Properties predicted by machine learning (not simulated directly):

CuSbO3F (space group P-1) was studied in ML-r²SCAN, where its wavenumber ν̃ of the most intense IR line equals 640 cm-1.
Within ML-HSE06, the sodium scandium chromium oxide NaScCr2O8 (space group C2/m) is found to have an optical anisotropy Δn of 0.141.
Within ML-r2SCAN+rVV10 with HSE06 band edges, the AuSn(0001) [P63/mmc]/ScNbO4(010) [P2/c] contact (remark: this method failed a lab check) is found to have a hole Schottky barrier of 4.10 eV.
Sr5Au2O8 (space group I4/mmm) was studied in ML-r²SCAN, where its c-axis electron effective mass equals 1.56 m_e.
Within ML-r²SCAN, K3BeRhSi2O8 (space group P21212) is found to have a maximum thickness-shear electromechanical coupling coefficient k² of 0.3 %.
intermetallic Sc4Rh2HfPd (space group R-3m) was studied in ML-r²SCAN, where its average acoustic velocity equals 2.55 km/s.
the rubidium selenide RbSe (space group P21/m) (temperature: 300 K) was studied in ML-r2SCAN+rVV10, where its lattice thermal conductivity κL equals 0.70 W/mK.
Within ML-r²SCAN, Al3V5Zn6Cr3Ru3 (space group F-43m) is found to have an imaginary part of the interband dielectric function at 0.5 eV of 39.5.
Rb5Pr4Si4O16F (space group I-4) was studied in ML-r²SCAN, where its theoretical minimum κL equals 1.04 W/mK.
the barium aluminum zinc antimonide Ba20Al3Zn25Sb2 (space group P-6) was studied in ML-r²SCAN, where its absorption cross section per unit volume of a small sphere in water from 400 to 700 nm equals 19.8 μm²/μm³.
Within ML-r2SCAN+rVV10, Pt3Ge(112) [I4/mcm] on an AuSn(10-11) [P63/mmc] substrate is found to have a junction contact potential of 0.69 eV.
Sc4IrPt5 (space group C2/m) was studied in ML-r²SCAN, where its imaginary part of the interband dielectric function at 1 eV equals 42.3.